Approximate values: calculated results with some random noise added.

Applied to the B–P complex (BSi–PSi) in HfSiO4 (I41/amd), approximate DFT-HSE06 gives the metastable transition level ε(2−/−) measured from the VBM as 4.68 eV.
According to approximate DFT-r2SCAN, the metastable transition level ε(4−/3−) measured from the VBM for the Ta–H complex (Ta_{Hf}–H_{i}) in HfO2 (Pca21) equals about 4.84 eV.
The metastable transition level ε(2−/−) measured from the VBM obtained with approximate DFT-HSE06 for the Ba–In complex (BaHf–InHf) in baddeleyite-type HfO2 (remark: the host may rearrange around Ba_Hf–In_Hf(-1)) is about 2.4 eV.
For Ge on Al's site in alpha-Al2O3 (R-3c) (remark: some electrons of Ge_Al(-3) may be the host's own), the approximate DFT-HSE06 metastable transition level ε(3−/2−) measured from the VBM is 7.60 eV.
In approximate DFT-r2SCAN, the metastable transition level ε(−/0) measured from the VBM associated with Li on Ga's site next to N on O's site in beta-Ga2O3 (C2/m) is 1.05 eV.
Within approximate DFT-HSE06, the metastable transition level ε(0/+) measured from the VBM for the Ge–K complex (Ge_{Si}–K_{i}) in alpha-quartz SiO2 (P3221) comes to 6.1 eV.
[approximate DFT-HSE06] The metastable transition level ε(3−/2−) measured from the VBM for the Al–Sr complex (AlHf–SrHf) in ferroelectric orthorhombic HfO2 is about 1.6 eV.
For the Al–Al complex (AlLa–AlLa) in hexagonal La2O3, we find the approximate PBE0 metastable transition level ε(−/0) measured from the VBM to be 4.9 eV.
In the case of the Al–Al complex (AlZr–AlZr) in HfZrO4 (Pc, an ordered alloy), the metastable transition level ε(2−/−) measured from the VBM from approximate DFT-r2SCAN is 1.46 eV.
At the approximate DFT-HSE06 level, the metastable transition level ε(2+/3+) measured from the VBM for the N–vacancy complex (NO–VZn) in B4 ZnO (remark: N_O–v_Zn(+3) can rearrange into a lower defect; N_O–v_Zn can rearrange into a lower defect) is about 1.31 eV.
Within approximate DFT-r2SCAN, the metastable transition level ε(4−/3−) measured from the VBM for the C–Ga complex (CAl–GaAl) in alpha-Al2O3 (R-3c) (remark: C_Al–Ga_Al(-4) has rearranged away from the named sites; the host may rearrange around C_Al–Ga_Al(-4); C_Al–Ga_Al(-4) may not be converged) comes to about 5.01 eV.
At the approximate DFT-r2SCAN level, the metastable transition level ε(0/+) measured from the VBM for the Ge–Nb complex (GeZr–NbZr) in monoclinic ZrO2 (P21/c) is about 3.18 eV.
Approximate DFT-HSE06 metastable transition level ε(3−/2−) measured from the VBM for a Ti-site vacancy (VTi) in tetragonal SrTiO3 (I4/mcm) (remark: sensitive to the host's soft mode; the perfect host can distort, which the reference lacks; v_Ti can rearrange into a lower defect): about 2.2 eV.
In this work, the metastable transition level ε(+/2+) measured from the VBM for O on C's site next to O on C's site in 4H-SiC (P63mc) at the approximate DFT-HSE06 level is about 2.87 eV.
